Surrogate-model predictions for known or invented materials (not simulated directly).

[ML-r2SCAN+rVV10] amorphous Al42As58 (remark: a learned potential made the glass): ρ = 4.35 g cm⁻³